{"compound": "amorphous Zr60Ni40 oxide", "method": "ML-r2SCAN+rVV10", "remark": "a learned potential made the glass", "formation energy [eV/atom]": -3.1}
{"compound": "melt-quenched amorphous Ti0.42Zr0.38Nb0.2Ox", "method": "ML-r2SCAN+rVV10", "remark": "a learned potential made the glass", "formation energy [eV/atom]": -3.3}
{"compound": "melt-quenched amorphous Y0.6Al0.29Si0.11Ox", "method": "ML-r2SCAN+rVV10", "remark": "a learned potential made the glass", "formation energy [eV/atom]": -3.6}
{"compound": "melt-quenched amorphous Hf0.39Al0.31Ta0.18Zr0.12Ox", "method": "ML-r2SCAN+rVV10", "remark": "a learned potential made the glass", "formation energy [eV/atom]": -3.4}
{"compound": "amorphous Sn47Zn24Ga17W12 oxide", "method": "ML-r2SCAN+rVV10", "remark": "a learned potential made the glass", "formation energy [eV/atom]": -1.8}
{"compound": "amorphous Hf83Sc14Co3 oxide", "method": "ML-r2SCAN+rVV10", "remark": "a learned potential made the glass", "formation energy [eV/atom]": -3.7}
{"compound": "amorphous Zr48Ta31Si21 oxide", "method": "ML-r2SCAN+rVV10", "remark": "a learned potential made the glass", "formation energy [eV/atom]": -3.3}
{"compound": "a-Au–Hf–Fe–B (39 at.% Au, 12 at.% Hf, 12 at.% Fe and 37 at.% B)", "method": "ML-DFT (r2SCAN)", "remark": "a learned potential made the glass", "formation energy [eV/atom]": -0.1}
{"compound": "melt-quenched amorphous In0.75Bi0.16Ga0.05Zr0.04Ox", "method": "ML-r2SCAN+rVV10", "remark": "a learned potential made the glass", "formation energy [eV/atom]": -1.8}
{"compound": "melt-quenched amorphous SnZnAlHfOx (Sn:Zn:Al:Hf = 78:9:9:4)", "method": "ML-r2SCAN+rVV10", "remark": "a learned potential made the glass", "formation energy [eV/atom]": -1.9}
{"compound": "amorphous B43Ni38Hf19", "method": "ML-DFT (r2SCAN)", "remark": "a learned potential made the glass", "formation energy [eV/atom]": -0.4}
{"compound": "melt-quenched amorphous In0.53Ga0.18Sn0.15Zr0.14Ox", "method": "ML-r2SCAN+rVV10", "remark": "a learned potential made the glass", "formation energy [eV/atom]": -2.1}
{"compound": "amorphous Si51Sb9Lu40", "method": "ML-r2SCAN+rVV10", "remark": "a learned potential made the glass", "formation energy [eV/atom]": -0.5}
{"compound": "melt-quenched amorphous Ge–Se–S (5 at.% Ge, 43 at.% Se and 52 at.% S)", "method": "ML-r2SCAN+rVV10", "remark": "a learned potential made the glass", "formation energy [eV/atom]": 0.1}
{"compound": "melt-quenched amorphous Al–Se (35 at.% Al and 65 at.% Se)", "method": "ML-r2SCAN+rVV10", "remark": "a learned potential made the glass", "formation energy [eV/atom]": -0.8}
{"compound": "melt-quenched amorphous Ca–Te–S (19 at.% Ca, 57 at.% Te and 24 at.% S)", "method": "ML-r2SCAN+rVV10", "remark": "a learned potential made the glass", "formation energy [eV/atom]": -0.4}